# Surrogate-model predictions for real and hypothetical materials (not simulated directly)

monoclinic Zn3IrLa2 (Cm, no. 8)
functional: ML-r²SCAN
Im ε_inter at ħω = 5 eV: 6.64

Ru7Ge2Te2 (Cmmm)
functional: ML-r²SCAN
Im ε_inter at ħω = 5 eV: 8.9